At the ML-HSE06 level, SrZrF₆ (Cmme) shows a refractive index of 1.52.
At the ML-r2SCAN and r2SCAN+rVV10 level, RbK₂BiCl₆ (R3) shows a refractive index of 1.64.
At the ML-HSE06 level, CaGeTe (R3̄m) shows a refractive index of 3.2.
At the ML-HSE06 level, MgRh₂S₄ (Fd3̄m) shows a refractive index of 2.9.
At the ML-HSE06, of the electrons alone, at long wavelengths level, Nd₆ThTi₂Ge₆O₂₇ (Fd3̄m) shows a refractive index of 2.1.
According to ML-HSE06, on the structure from r2SCAN+U+rVV10, of the electrons alone, at long wavelengths, Cu₂ZnO₃ (Pmmn) has a refractive index of 2.3.
At the ML-r2SCANh, of the electrons alone, at long wavelengths level, CsYO₂ (R3̄m) shows a refractive index of 1.9.
According to ML-r²SCAN, Sr5Ta4O15 (P-3m1) has a refractive index of 2.1.